Output of a DFT surrogate for known or invented materials:

crystal  symmetry  system  method  remark  result
Cd on amorphous HfSiO4  -  -  ML-r2SCAN meta-GGA  a learned potential made the glass; this method failed a lab check  effective work function 4.02 eV
Pb dissolved in Ag at 450 K  -  -  ML-r2SCAN meta-GGA  -  free energy of segregation to grain boundaries -0.33 eV
VN  P-62m  (10-10) surface plane  ML-RPBE  -  adsorption energy of N by RPBE -0.81 eV
ZnNi2Ge2As  Pnma  (001) surface plane  ML-r2SCAN meta-GGA  -  surface energy 0.93 J/m2
Ti6MnCu  I4/mmm  (112) surface plane  ML-BEEF-vdW, on RPBE's structures  -  adsorption energy of CO by BEEF-vdW -3.13 eV
NbMn2  Pc  -  ML-r2SCAN meta-GGA  without LO-TO splitting  highest zone-center phonon 350 cm-1
a-Al2O3 covered by InZr, with 7 interfacial O atoms per nm²  -  -  ML-r2SCAN meta-GGA  a learned potential made the glass; this method failed a lab check  effective work function 4.27 eV
ZnCoS2  P-4m2  In on the Co site (In_Co)  ML-HSE06 hybrid DFT  further charges may be stable  transition level above valence band (+1/0) 2.46 eV
C6H4Cl3NaO3S  P21/c  -  ML-r2SCAN+rVV10  -  hole mass 7.9 m_e
ordered Cd0.5Zn0.5SiP2  I-4  Ti on the Zn site (Ti_Zn)  ML-r2SCAN with HSE06 band edges  further charges may be stable  transition level above valence band (0/-1) 2.11 eV
Li4Mg24Zn8Hf3O40  P1  -  ML-r2SCAN+U and HSE06  -  static dielectric constant 14.4
Sc2Si2O7  Fd-3m  Cr on the Sc site (Cr_Sc)  ML-HSE06 hybrid DFT  further charges may be stable  transition level above valence band (+1/0) 0.69 eV